Surrogate-model predictions

compound  functional  remark  ideal work of separation (W_sep) [J m⁻²]
face-centered cubic nickel(100) covered by α-Al(100)  ML-predicted r2SCAN+rVV10  -  4.76
cubic lithium antimonide (110) covered by cubic YbHg(111)  ML-predicted r2SCAN+rVV10  this method failed a lab check: work of separation  1.23
CsCl-type TmTl(111) covered by hexagonal cobalt(10-11)  ML-predicted r2SCAN+rVV10  -  2.96
cubic Laves phase PrPt2(111) covered by rhombohedral PdCoO2(01-12)  ML-predicted r2SCAN+rVV10  -  3.05
cubic ceria(110) covered by cubic iridium(100)  ML-predicted r2SCAN+rVV10  this method failed a lab check: work of separation  2
Pm-3m Rb3AuO(100) on Fm-3m LaN(100)  ML-predicted r2SCAN+rVV10  -  0.56
orthorhombic Pd2B(010) covered by cubic iron(100)  ML-predicted r2SCAN+rVV10  -  3.77
trigonal gallium phosphate (0001) covered by monoclinic Pt3Si(110)  ML-predicted r2SCAN+rVV10  this method failed a lab check: work of separation  1.81
R-3m NaYS2(0001) on P2/c GdTaO4(010)  ML-predicted r2SCAN+rVV10  -  0.41
hexagonal hafnium(0001) covered by orthorhombic scandium monogermanide (111)  ML-predicted r2SCAN+rVV10  -  3.12
cubic rubidium selenide (111) covered by cubic ScPd3(100)  ML-predicted r2SCAN+rVV10  this method failed a lab check: work of separation  0.78
orthorhombic chromium monoboride (010) covered by hexagonal tungsten carbide (10-11)  ML-predicted r2SCAN+rVV10  -  4.88